Machine-learning estimates, not calculations

estimated r2SCAN+rVV10 run on B2 YAg (110)/orthorhombic GeS (001) junction (remark: this method failed a lab check: work of separation) finished: interfacial work of separation = 1.7 J/m2
estimated r2SCAN+rVV10 run on zircon-type TbVO4 (110)/cuprite Cu2O (111) junction finished: interfacial work of separation = 1.2 J/m2
estimated r2SCAN+rVV10 run on hexagonal WB2 (0001)/tetragonal MnF2 (100) junction (remark: this method failed a lab check: work of separation) finished: interfacial work of separation = 1.8 J/m2
estimated r2SCAN+rVV10 run on fcc Ag (110)/α-V3S (110) junction finished: interfacial work of separation = 2.1 J/m2
estimated r2SCAN+rVV10 run on D03 Fe3Al (100)/cubic antiperovskite Ca3PN (100) junction (remark: this method failed a lab check: work of separation) finished: interfacial work of separation = 1.9 J/m2
estimated r2SCAN+rVV10 run on Ruddlesden-Popper Ba2ZrS4 (001)/orthorhombic CsCuO (100) junction finished: interfacial work of separation = 0.6 J/m2
estimated r2SCAN+rVV10 run on tetragonal CuAl2 (110)/monoclinic Nb6C5 (110) junction finished: interfacial work of separation = 2.9 J/m2
estimated r2SCAN+rVV10 run on cubic HfRu (100)/tetragonal ZrS (001) junction finished: interfacial work of separation = 2.4 J/m2
estimated r2SCAN+rVV10 run on cubic YB6 (111)/rhombohedral Ga2O3 (0001) junction (remark: this method failed a lab check: work of separation) finished: interfacial work of separation = 1.5 J/m2
estimated r2SCAN+rVV10 run on cubic ZrRh3 (100)/tetragonal CoPt (100) junction finished: interfacial work of separation = 4.7 J/m2
estimated r2SCAN+rVV10 run on hexagonal Zr5Al3C (10-10)/trigonal Pr2O3 (0001) junction (remark: this method failed a lab check: work of separation) finished: interfacial work of separation = 1.6 J/m2
estimated r2SCAN+rVV10 run on Fm-3m Al(110) on I-42d CdGeAs2(100) (remark: this method failed a lab check: work of separation) finished: interfacial work of separation = 1.1 J/m2